Task: estimate the ML-r2SCAN with HSE06 band edges result for N replacing Se in monoclinic ZnMnAl4Se8 [C2, monoclinic] (remark: further charges may be stable).
Answer: acceptor ionization energy (0/1−) 0.7 eV

Q: What does ML-HSE give for P replacing S in monoclinic GeS2 [P21/c, monoclinic] (remark: further charges may be stable)?
A: The acceptor ionization energy (0/1−) is 2.0 eV.

Q: What does ML-HSE give for B replacing Sb in tetragonal Ga2AlSb3 [I-4m2, tetragonal] (remark: further charges may be stable)?
A: The acceptor ionization energy (0/1−) is 0.0 eV.

Q: What does ML-HSE give for Sc replacing Mg in rhombohedral MgCO3 [R-3c, rhombohedral] (remark: further charges may be stable)?
A: The acceptor ionization energy (0/1−) is 6.1 eV.

Q: What does ML-r2SCAN with HSE06 band edges give for Mo replacing S in triclinic Mg3CdRh8S16 [P-1, triclinic] (remark: further charges may be stable)?
A: The acceptor ionization energy (0/1−) is 1.3 eV.

Q: What does ML-r2SCAN with HSE06 band edges give for N on O's site in Zn2ScO2N [Cmc21] (remark: further charges may be stable)?
A: The acceptor ionization energy (0/1−) is 1.3 eV.

Q: What does ML-HSE give for C replacing N in tetragonal Ba2CaBN3 [P4/mmm, tetragonal] (remark: further charges may be stable)?
A: The acceptor ionization energy (0/1−) is 0.3 eV.

Q: What does ML-r2SCAN with HSE06 band edges give for Al on C's site in B4COCl6 [R3m] (remark: further charges may be stable)?
A: The acceptor ionization energy (0/1−) is 3.0 eV.

Task: estimate the ML-r2SCAN with HSE06 band edges result for Hf replacing O in tetragonal YAsO4 [I41/amd, tetragonal] (remark: further charges may be stable).
Answer: acceptor ionization energy (0/1−) 4.6 eV

Q: What does ML-HSE give for N replacing Se in rhombohedral Cd4Te3Se [R3m, rhombohedral] (remark: further charges may be stable)?
A: The acceptor ionization energy (0/1−) is 0.1 eV.

Task: estimate the ML-r2SCAN with HSE06 band edges result for a Be antisite on the Si site in monoclinic Ag2BeSiS4 [Cc, monoclinic] (remark: further charges may be stable).
Answer: acceptor ionization energy (0/1−) 0.6 eV

Q: What does ML-r2SCAN with HSE06 band edges give for C replacing P in orthorhombic RuAsP [Pmn21, orthorhombic] (remark: further charges may be stable)?
A: The acceptor ionization energy (0/1−) is 0.4 eV.

Task: estimate the ML-r2SCAN with HSE06 band edges result for interstitial As in tetragonal SiBAsH [I4mm, tetragonal] (remark: further charges may be stable).
Answer: acceptor ionization energy (0/1−) 1.1 eV

Task: estimate the ML-HSE result for Ti replacing Ta in orthorhombic K2CuTaSe4 [Fddd, orthorhombic] (remark: further charges may be stable).
Answer: acceptor ionization energy (0/1−) 0.6 eV

Task: estimate the ML-HSE result for Al replacing Si in monoclinic Ba2MgSi2O7 (remark: further charges may be stable).
Answer: acceptor ionization energy (0/1−) 1.3 eV

Q: What does ML-r2SCAN with HSE06 band edges give for Au replacing P in monoclinic Ca3Ge2P4 [P21/c, monoclinic] (remark: further charges may be stable)?
A: The acceptor ionization energy (0/1−) is 1.0 eV.

Task: estimate the ML-r2SCAN with HSE06 band edges result for a substitutional Al impurity in cubic Si [Fd-3m, cubic] (remark: further charges may be stable).
Answer: acceptor ionization energy (0/1−) 0.1 eV

Q: What does ML-HSE give for a Ga-site vacancy in rhombohedral InGaB2N4 [R-3, rhombohedral] (remark: further charges may be stable)?
A: The acceptor ionization energy (0/1−) is 1.5 eV.

Task: estimate the ML-r2SCAN with HSE06 band edges result for Ge replacing P in tetragonal Li2Sr2AsP [P42/mmc, tetragonal] (remark: further charges may be stable).
Answer: acceptor ionization energy (0/1−) 0.6 eV

Q: What does ML-r²SCAN give for B on C's site in CO2 [P21/c] (remark: further charges may be stable)?
A: The acceptor ionization energy (0/1−) is 3.4 eV.

Task: estimate the ML-r2SCAN with HSE06 band edges result for C on As's site in RhSbAs [P21/c] (remark: further charges may be stable).
Answer: acceptor ionization energy (0/1−) 0.0 eV

Q: What does ML-r2SCAN+rVV10 with HSE06 band edges give for Bi replacing Te in tetragonal Cu2InAlTe4 [I-4, tetragonal] (remark: further charges may be stable)?
A: The acceptor ionization energy (0/1−) is 0.4 eV.

Task: estimate the ML-r2SCAN+rVV10 with HSE06 band edges result for C on Te's site in BiSiTe3 [P-31m] (remark: further charges may be stable).
Answer: acceptor ionization energy (0/1−) 0.1 eV

Task: estimate the ML-r2SCAN with HSE06 band edges result for an In-site vacancy in cubic BaInB3Sb6 [P213, cubic] (remark: further charges may be stable).
Answer: acceptor ionization energy (0/1−) 0.1 eV

Task: estimate the ML-HSE result for Cu replacing Zn in rhombohedral ZnGaAsS [R3m, rhombohedral] (remark: further charges may be stable).
Answer: acceptor ionization energy (0/1−) 0.2 eV

Q: What does ML-HSE give for Br replacing S in monoclinic SrTe3S4 [Pm, monoclinic] (remark: further charges may be stable)?
A: The acceptor ionization energy (0/1−) is 0.8 eV.

Task: estimate the ML-HSE result for Co on Nd's site in Nd2CuAlO6 [P21/c] (remark: further charges may be stable; 4f levels left out).
Answer: acceptor ionization energy (0/1−) 1.1 eV

Q: What does ML-DD-RSH-CAM give for a Li-site vacancy in orthorhombic NaLiPdSe2 [Cmc21, orthorhombic] (remark: further charges may be stable)?
A: The acceptor ionization energy (0/1−) is 0.3 eV.

Q: What does ML-r2SCAN with HSE06 band edges give for N replacing O in monoclinic Ca2PdSnO6 [P21/c, monoclinic] (remark: further charges may be stable)?
A: The acceptor ionization energy (0/1−) is 2.0 eV.

Task: estimate the ML-PBE0 result for Mg on Al's site in Al2O3 [R-3c] (remark: further charges may be stable).
Answer: acceptor ionization energy (0/1−) 1.2 eV

Q: What does ML-HSE give for O replacing S in rhombohedral SiGeBi2S6 [R-3m, rhombohedral] (remark: further charges may be stable)?
A: The acceptor ionization energy (0/1−) is 1.3 eV.

Q: What does ML-DD-RSH-CAM give for vanadium replacing Bi in tetragonal BiOCl [P4/nmm, tetragonal] (remark: further charges may be stable)?
A: The acceptor ionization energy (0/1−) is 3.1 eV.